Surrogate-model predictions for real and hypothetical materials (not calculations)

When the InP(110)/TiSb interface is calculated with ML-r²SCAN, the energy per unit interface area is 0.36 J/m². We ran ML-r²SCAN on the GaN(101̄0)/Mg₂Cu interface and found that its energy per unit interface area is 0.71 J/m². When the InGaAs₂(001)/Ni₂Si interface is calculated with ML-r²SCAN, the energy per unit interface area is 1.45 J/m². When the 6H-SiC(0001)/RhGe interface is calculated with ML-r²SCAN, the energy per unit interface area is 1.39 J/m². When the AlGaAs₂(110)/ErZn₁₂ interface is calculated with ML-r²SCAN, the energy per unit interface area is 0.73 J/m². When Y2In on c-BN(001) is calculated with ML-r²SCAN, the energy per unit interface area is 2.11 J/m². We ran ML-r²SCAN on the CdSe(101̄0)/YIr interface and found that its energy per unit interface area is -0.79 J/m². When the Ge(001)/PtSi interface is calculated with ML-r²SCAN, the energy per unit interface area is 0.66 J/m². We ran ML-r²SCAN on the Si(001)/Fe₅Si₃ interface and found that its energy per unit interface area is 1.96 J/m². We ran ML-r²SCAN on Zr2Ag on Ge(110) and found that its energy per unit interface area is -1.17 J/m². When the H-terminated diamond(110)/NbRh₃ interface is calculated with ML-r²SCAN, the energy per unit interface area is 1.49 J/m². When the diamond(111)/HfAl₃ interface is calculated with ML-r²SCAN, the energy per unit interface area is 3.05 J/m². When the GaP(110)/Gd₃Si₅ interface is calculated with ML-r²SCAN, the energy per unit interface area is -0.11 J/m². We ran ML-r²SCAN on the AlGaN₂(0001)/Nb₃Au interface and found that its energy per unit interface area is 0.68 J/m². When the Si(111)/CuAl₂ interface is calculated with ML-r²SCAN, the energy per unit interface area is 0.89 J/m². When the c-BN(001)/Sc₂Pt interface is calculated with ML-r²SCAN, the energy per unit interface area is 2.05 J/m².